A fitted model's guesses for known or invented materials (not first-principles results)

According to ML-r²SCAN+rVV10, a-(La2O3)0.89(Y2O3)0.11 (remark: a learned potential made the glass) has a ρ of 6.08 g/cm3.

According to ML-r²SCAN+rVV10, a-La0.52B0.41Zr0.07O0.849N0.457 (remark: a learned potential made the glass) has a ρ of 5.23 g/cm3.

According to ML-r²SCAN+rVV10, amorphous 77.9SiO2·19.5MgO·2.6Al2O3 (remark: a learned potential made the glass) has a ρ of 2.41 g/cm3.

According to ML-r²SCAN, amorphous Mg73Zr27 (remark: a learned potential made the glass) has a ρ of 3.04 g/cm3.

At the ML-r²SCAN+rVV10 level, amorphous 65Bi2O3·27Nb2O5·8Al2O3 (remark: a learned potential made the glass) shows a ρ of 7.17 g/cm3.

At the ML-r²SCAN+rVV10 level, amorphous Si24Sb3Se73 (remark: a learned potential made the glass) shows a ρ of 3.60 g/cm3.

At the ML-r²SCAN level, Fe70Co14B4P12 metallic glass (remark: a learned potential made the glass) shows a ρ of 7.42 g/cm3.

At the ML-r²SCAN+rVV10 level, a-Ge29As30Te18S23 (remark: a learned potential made the glass) shows a ρ of 4.46 g/cm3.

At the ML-r²SCAN+rVV10 level, amorphous 54.5Ta2O5·24.1Al2O3·21.4TiO2 (remark: a learned potential made the glass) shows a ρ of 6.34 g/cm3.

At the ML-r²SCAN+rVV10 level, a-Ti0.63Al0.19Zr0.18O0.586N0.879 (remark: a learned potential made the glass) shows a ρ of 4.33 g/cm3.

According to ML-r²SCAN+rVV10, amorphous Si57Al25La18 oxide (remark: a learned potential made the glass) has a ρ of 3.30 g/cm3.

At the ML-r²SCAN+rVV10 level, amorphous 72.6HfO2·18.5P2O5·8.9B2O3 (remark: a learned potential made the glass) shows a ρ of 6.07 g/cm3.

At the ML-r²SCAN+rVV10 level, amorphous 69.5P2O5·30.5TiO2 (remark: a learned potential made the glass) shows a ρ of 2.78 g/cm3.

According to ML-r²SCAN+rVV10, amorphous 68B2O3·22Nb2O5·10Bi2O3 (remark: a learned potential made the glass) has a ρ of 3.47 g/cm3.

At the ML-r²SCAN level, Fe62W14Si24 metallic glass (remark: a learned potential made the glass) shows a ρ of 8.99 g/cm3.

At the ML-r²SCAN+rVV10 level, amorphous Ge18Te38S44 (remark: a learned potential made the glass) shows a ρ of 4.04 g/cm3.

At the ML-r²SCAN+rVV10 level, amorphous 71ZrO2·19.4Y2O3·6.5Al2O3·3.2La2O3 (remark: a learned potential made the glass) shows a ρ of 5.27 g/cm3.

According to ML-r²SCAN+rVV10, amorphous Si41Sr32Al27 oxide (remark: a learned potential made the glass) has a ρ of 3.26 g/cm3.

At the ML-r²SCAN+rVV10 level, amorphous 62.6Ga2O3·37.4ZrO2 (remark: a learned potential made the glass) shows a ρ of 5.25 g/cm3.

At the ML-r²SCAN+rVV10 level, amorphous 64.8B2O3·14.3Al2O3·11.4P2O5·9.5SiO2 (remark: a learned potential made the glass) shows a ρ of 2.07 g/cm3.

According to ML-r²SCAN+rVV10, amorphous 82Ta2O5·12Bi2O3·6Nb2O5 (remark: a learned potential made the glass) has a ρ of 7.50 g/cm3.

At the ML-r²SCAN+rVV10 level, amorphous Si88Ca12 oxynitride with 60% N (remark: a learned potential made the glass) shows a ρ of 2.83 g/cm3.

At the ML-r²SCAN+rVV10 level, amorphous 76.5MgO·23.5Li2O (remark: a learned potential made the glass) shows a ρ of 2.68 g/cm3.

According to ML-r²SCAN+rVV10, amorphous 54CaO·24ZrO2·22SiO2 (remark: a learned potential made the glass) has a ρ of 3.51 g/cm3.

At the ML-r²SCAN+rVV10 level, a-Sb16Se55S29 (remark: a learned potential made the glass) shows a ρ of 4.06 g/cm3.

According to ML-r²SCAN+rVV10, amorphous 81.5SnO2·8.7Ga2O3·9.8MgO (remark: a learned potential made the glass) has a ρ of 6.23 g/cm3.

According to ML-r²SCAN, Mo54Zr38B8 metallic glass (remark: a learned potential made the glass) has a ρ of 8.09 g/cm3.

At the ML-r²SCAN+rVV10 level, amorphous 69.3WO3·16.3Al2O3·14.4Y2O3 (remark: a learned potential made the glass) shows a ρ of 5.35 g/cm3.

At the ML-r²SCAN level, Fe70Co17Al9P4 metallic glass (remark: a learned potential made the glass) shows a ρ of 7.30 g/cm3.

At the ML-r²SCAN+rVV10 level, amorphous 85.1TiO2·14.9La2O3 (remark: a learned potential made the glass) shows a ρ of 4.70 g/cm3.

According to ML-r²SCAN+rVV10, amorphous 83ZrO2·17Y2O3 (remark: a learned potential made the glass) has a ρ of 5.43 g/cm3.

At the ML-r²SCAN+rVV10 level, amorphous Cu69Si21P10 oxide (remark: a learned potential made the glass) shows a ρ of 4.28 g/cm3.